Learned estimates of DFT results for known or invented materials.

At the ML-HSE level, a (21-30)-oriented surface of Si2Ge3Ir5Se2S3 (P-3) (from the bulk band edges) shows an IP of 5.4 eV.